Machine-learning estimates, not calculations

Q: What does estimated r2SCAN+rVV10 give for P4/nmm SmSF(001) on C2/m AlNbO4(20-1)?
A: The work of separation is 0.51 J/m².

Task: estimate the estimated r2SCAN+rVV10 result for Im-3m W(100) on Fm-3m PrH2(110).
Answer: work of separation 2.8 J/m²

Task: estimate the estimated r2SCAN+rVV10 result for trigonal PtTe2 (0001)/orthorhombic LaRh (010).
Answer: work of separation 1.3 J/m²

Q: What does estimated r2SCAN+rVV10 give for cubic Ti2C (110)/cubic Mo3Ga (110)?
A: The work of separation is 4.26 J/m².

Task: estimate the estimated r2SCAN+rVV10 result for tetragonal NbGa3 (001)/orthorhombic K2PtS2 (011) (remark: this method failed a lab check: work of separation).
Answer: work of separation 0.64 J/m²

Task: estimate the estimated r2SCAN+rVV10 result for cubic VIr3 (110)/tetragonal In (001).
Answer: work of separation 3.51 J/m²

Q: What does estimated r2SCAN+rVV10 give for cubic PrHg (111)/tetragonal Sr3SiO5 (110) (remark: this method failed a lab check: work of separation)?
A: The work of separation is 1.59 J/m².

Task: estimate the estimated r2SCAN+rVV10 result for AgMg (110)/W2C (101) (remark: this method has passed no lab check, and failed one on pairs that react).
Answer: work of separation 2.59 J/m²

Q: What does estimated r2SCAN+rVV10 give for monoclinic Nb2Se (001)/cubic LaSn3 (100)?
A: The work of separation is 1.22 J/m².

Q: What does estimated r2SCAN+rVV10 give for tetragonal Pd4S (001)/tetragonal Nb3Si (100)?
A: The work of separation is 4.76 J/m².

Task: estimate the estimated r2SCAN+rVV10 result for Y(0001) on Si3N4(10−10) (β-silicon nitride structure) (remark: this method failed its lab check).
Answer: work of separation 3.01 J/m²

Task: estimate the estimated r2SCAN+rVV10 result for rhombohedral PtCoO2 (0001)/cubic V3Ge (100).
Answer: work of separation 6.08 J/m²

Task: estimate the estimated r2SCAN+rVV10 result for hexagonal PtSb (10-10)/cubic NaBr (100) (remark: this method failed a lab check: work of separation).
Answer: work of separation 0.24 J/m²

Q: What does estimated r2SCAN+rVV10 give for tetragonal SrNb4O6 (001)/cubic AcH2 (111)?
A: The work of separation is 1.28 J/m².

Q: What does estimated r2SCAN+rVV10 give for orthorhombic Ni2Ge (100)/cubic YPt2 (110)?
A: The work of separation is 3.25 J/m².

Q: What does estimated r2SCAN+rVV10 give for tetragonal Sr4As2O (001)/hexagonal MgTe (11-20)?
A: The work of separation is 0.56 J/m².